Machine-learning estimates, not calculations

Task: estimate the surrogate r²SCAN+rVV10 result for PtAl(111) on a Mo2C(101) substrate.
Answer: work of separation 4.02 J/m²

Q: What does surrogate r²SCAN+rVV10 give for Ta2Se(001) on a BaS3(001) substrate (remark: this method failed a lab check: work of separation)?
A: The work of separation is 0.31 J/m².

Task: estimate the surrogate r²SCAN+rVV10 result for ZrN(100) on a RuO2(110) substrate.
Answer: work of separation 3.81 J/m²

Q: What does surrogate r²SCAN+rVV10 give for RuB2(100) on a GaF3(01-12) substrate (remark: this method failed a lab check: work of separation)?
A: The work of separation is 1.03 J/m².

Task: estimate the surrogate r²SCAN+rVV10 result for Pnma ThS2(100) on P4/nmm BaHCl(101).
Answer: work of separation 0.8 J/m²

Q: What does surrogate r²SCAN+rVV10 give for Co2B(101) on a RbYS2(0001) substrate (remark: this method failed a lab check: work of separation)?
A: The work of separation is 0.34 J/m².

Q: What does surrogate r²SCAN+rVV10 give for Pb2OClF(001) on a Ge(110) substrate?
A: The work of separation is 0.8 J/m².

Task: estimate the surrogate r²SCAN+rVV10 result for NiB(111) on an AlInP2(100) [zincblende (110)] substrate (remark: this method failed a lab check: work of separation).
Answer: work of separation 1.48 J/m²

Q: What does surrogate r²SCAN+rVV10 give for ZrGe2(021) on a NiSb2(110) substrate?
A: The work of separation is 2.04 J/m².

Task: estimate the surrogate r²SCAN+rVV10 result for I4/mmm In(101) on P21/c MoO2(10-1).
Answer: work of separation 0.86 J/m²

Task: estimate the surrogate r²SCAN+rVV10 result for Pt2Si3(0001) on a WSi2(110) substrate.
Answer: work of separation 3.22 J/m²

Q: What does surrogate r²SCAN+rVV10 give for DyH2(111) on a LiO(0001) substrate (remark: this method failed a lab check: work of separation)?
A: The work of separation is 5.42 J/m².

Task: estimate the surrogate r²SCAN+rVV10 result for ScB12(110) on a Lu2O3(110) substrate (remark: this method failed a lab check: work of separation).
Answer: work of separation 2.84 J/m²

Task: estimate the surrogate r²SCAN+rVV10 result for Ta2Ni(110) on a PbF2(111) substrate (remark: this method failed a lab check: work of separation).
Answer: work of separation 2.41 J/m²

Q: What does surrogate r²SCAN+rVV10 give for Nb5N6(0001) on a Mg(10-10) substrate?
A: The work of separation is 1.88 J/m².

Task: estimate the surrogate r²SCAN+rVV10 result for KErS2(10-14) on an AlSb(110) substrate.
Answer: work of separation 0.58 J/m²